Surrogate-model predictions

Calculations on Cmcm NbB(001) on Fm-3m Tl2PtCl6(111) with estimated r2SCAN+rVV10 (remark: this method failed a lab check: work of separation) yield a work of separation of 1.4 J/m². With estimated r2SCAN+rVV10, we obtain for Pm-3n W(100) on Fd-3m C(100) (remark: this method failed a lab check: work of separation) a work of separation of 4.69 J/m². Calculations on P4/nmm InBi(102) on P4/mmm PdHg(101) with estimated r2SCAN+rVV10 yield a work of separation of 1.22 J/m². With estimated r2SCAN+rVV10, we obtain for Fm-3m Pd(111) on Fm-3m PtIn2(111) a work of separation of 2.72 J/m². Calculations on P-3m1 TiSe2(0001) on P63/mmc Os(10-10) with estimated r2SCAN+rVV10 yield a work of separation of 1.48 J/m². With estimated r2SCAN+rVV10, we obtain for P42/mnm V8N(100) on Imma Zn2SnO4(001) [spinel (100)] (remark: this method failed a lab check: work of separation) a work of separation of 3.14 J/m². With estimated r2SCAN+rVV10, we obtain for Cmcm ZrSi(010) on P21/c Ba2Bi2O5(100) (remark: this method failed a lab check: work of separation) a work of separation of 1.06 J/m². With estimated r2SCAN+rVV10, we obtain for P63/mmc Ti3AlC2(0001) on Pm-3m MgAu(110) a work of separation of 3.27 J/m².